Within ML-r²SCAN, a (20-21) slab of Rh2NiSb3 in No. 187 is found to have a workfunction of 4.71 eV.

Within ML-GGA-PBEsol, a (10-10) slab of Ti3SbN2 in No. 194 is found to have a workfunction of 3.50 eV.

The (001) surface of Mg2Mn2Sn4Ir3Ru4 in P4/nmm was studied in ML-r²SCAN, where its workfunction equals 3.43 eV.

Within ML-GGA-PBEsol, a (111) slab of HfSc in No. 51 is found to have a workfunction of 3.70 eV.